Machine-learning estimates, not calculations

| compound | functional | work per unit area to separate the interface into two free surfaces [J m-2] |
|---|---|---|
| rhombohedral BaSnF₆(01-12)/tetragonal CuBSe₂(110) junction | surrogate r2SCAN+rVV10 | 0.45 |
| tetragonal MnPt(101)/cubic Pd(100) junction | surrogate r2SCAN+rVV10 | 3.97 |